Properties predicted by machine learning for real and hypothetical materials (not calculations)

With ML-DFT (r2SCAN), we obtain for La$_3$NpNb$_2$N$_8$ (P$\bar{3}$m1) an average electron effective mass of 4 m_e. Calculations on C$_{14}$H$_{14}$CuN$_4$O$_6$ (P$\bar{1}$) with ML-r2SCAN+rVV10 yield an average electron effective mass of 22 m_e. Calculations on Ga$_2$AlTe$_3$ (C2/m) with ML-DFT (r2SCAN) yield an average electron effective mass of 0.4 m_e. With ML-DFT (r2SCAN), we obtain for SrMgAsH (P4/nmm) an average electron effective mass of 0.4 m_e. With ML-r2SCAN+rVV10, we obtain for MgV$_2$O$_4$(OH)$_4$ (Pm) an average electron effective mass of 6 m_e. With ML-r2SCAN+U, we obtain for V$_4$Ni$_9$As$_2$O$_{24}$ (Cc) an average electron effective mass of 12 m_e. Calculations on LiCeCd2H8 (R-3) with ML-DFT (r2SCAN) yield an average electron effective mass of 14 m_e. Calculations on TaGa$_2$Si$_2$O$_9$ (P1) with ML-r2SCAN+U+rVV10 yield an average electron effective mass of 5 m_e. Calculations on ordered Ba$_{0.5}$Sr$_{0.5}$V$_2$N$_4$ (P$\bar{3}$1m) with ML-r2SCAN, without spin-orbit coupling, over all directions yield an average electron effective mass of 2.1 m_e. Calculations on CaMnSiAgP6 (P1) with ML-DFT (r2SCAN) yield an average electron effective mass of 1.0 m_e. With ML-DFT (r2SCAN), we obtain for TlCsMg$_2$F$_6$ (Fm$\bar{3}$m) an average electron effective mass of 0.9 m_e. With ML-r2SCAN+rVV10, we obtain for Cs2BePo2 (Ibam) an average electron effective mass of 0.27 m_e. With ML-DFT (r2SCAN), we obtain for K2Pt4W7Se12S8 (P-1) an average electron effective mass of 1.3 m_e. Calculations on B7H14ClN10O6Sm (P-1) with ML-r2SCAN+rVV10 yield an average electron effective mass of 2.6 m_e. With ML-DFT (r2SCAN), we obtain for Tl$_2$ZnSnSe$_4$ (P1) an average electron effective mass of 0.5 m_e. Calculations on RbB(SO$_4$)$_2$ (P$\bar{1}$) with ML-DFT (r2SCAN) yield an average electron effective mass of 0.6 m_e. With ML-HSE06 with spin-orbit coupling where it matters, over all directions, we obtain for ordered Sr$_{0.75}$Ca$_{0.25}$Ta$_2$O$_6$ (P$\bar{1}$) an average electron effective mass of 1.0 m_e. Calculations on FeH$_{14}$C$_7$N$_{10}$Cl$_4$ (P2$_1$/m) with ML-r2SCAN+rVV10 yield an average electron effective mass of 10 m_e. Calculations on C$_6$H$_7$BrO$_3$ (P2$_1$2$_1$2$_1$) with ML-r2SCAN+rVV10 yield an average electron effective mass of 7 m_e. With ML-DFT (r2SCAN), we obtain for Ba$_4$SiTe$_2$ (I$\bar{4}$2d) an average electron effective mass of 0.7 m_e. Calculations on Ca3MgTi4O12 (R3c) with ML-DFT (r2SCAN) yield an average electron effective mass of 1.8 m_e. Calculations on LaAuBr$_6$ (P$\bar{1}$) with ML-r2SCAN+rVV10 yield an average electron effective mass of 2.1 m_e. Calculations on Ba6Cd4Ge8SbP15 (P21/m) with ML-DFT (r2SCAN) yield an average electron effective mass of 0.4 m_e. Calculations on Nd$_2$OSF$_2$ (P6$_3$/m) with ML-DFT (r2SCAN) yield an average electron effective mass of 1.1 m_e. With ML-r2SCAN+rVV10, we obtain for Fe$_2$ZnS$_3$ (P2$_1$/m) an average electron effective mass of 7 m_e. Calculations on YAlMoO6 (P312) with ML-DFT (r2SCAN) yield an average electron effective mass of 1.5 m_e. Calculations on Ba2PtRhO6 (C2/m) with ML-DFT (r2SCAN) yield an average electron effective mass of 13 m_e. With ML-DFT (r2SCAN), we obtain for NaScCSeO$_6$ (P$\bar{1}$) an average electron effective mass of 3 m_e. With ML-r2SCAN+rVV10, we obtain for Ca$_6$Ge$_2$NF (Fm$\bar{3}$m) an average electron effective mass of 0.14 m_e. Calculations on ordered MgS$_{0.2}$Se$_{0.8}$ (P321) with ML-r2SCAN+rVV10 yield an average electron effective mass of 0.3 m_e. Calculations on RbAgS (Cmcm) with ML-r2SCAN+rVV10 yield an average electron effective mass of 0.5 m_e. Calculations on BaPb$_8$O$_{16}$ (P4$_2$/n) with ML-r2SCAN+U yield an average electron effective mass of 0.4 m_e.